ML-HSE06 + spin-orbit coupling gives AlₓGa₁₋ₓAs (x = 0.5)/InₓAl₁₋ₓAs (x = 0.3125) on a (110) InP substrate (remark: this method failed a lab check) an electron barrier from the first layer into the second of 0.17 eV.
ML-r²SCAN gives Li₂PbO₃ (No. 12) a shear modulus of 42.6 GPa.